crystal	symmetry	system	method	ionization potential (IP) [eV]
SrZn2MoN4	P212121	(010) surface, from the bulk band edges	ML-HSE06	5.1
NaMg$_{3}$SbO$_{6}$(10$\bar{2}$)	No. 5	from the bulk band edges	ML-r2SCAN	6.0
RaMnO2	P3121	(10-10) surface, from the bulk band edges	ML-r2SCAN+U	3.2
Ag$_{2}$ZrSe$_{3}$(110)	No. 36	from the bulk band edges	ML-HSE06	5.9
SrAl$_{2}$O$_{4}$(100)	No. 62	from the bulk band edges	ML-r2SCAN	4.1
BaNb$_{2}$O$_{6}$(11$\bar{2}$0)	No. 160	from the bulk band edges	ML-r2SCAN	6.9
HfTiS$_{4}$(101)	No. 88	from the bulk band edges	ML-HSE06	6.5
Li$_{2}$PtTeO$_{6}$(010)	No. 34	from the bulk band edges	ML-r2SCAN	7.1
PbGe(BO3)2	R-3	(14-50) surface, from the bulk band edges	ML-HSE06	7.9
K$_{2}$LiAsO$_{4}$(11$\bar{1}$)	No. 14	from the bulk band edges	ML-r2SCAN+U	5.3
Fe$_{2}$Al$_{2}$O$_{5}$(10$\bar{2}$)	No. 2	from the bulk band edges	ML-HSE06	4.7
LiMoF7	P213	(210) surface, from the bulk band edges	ML-r2SCAN	10.4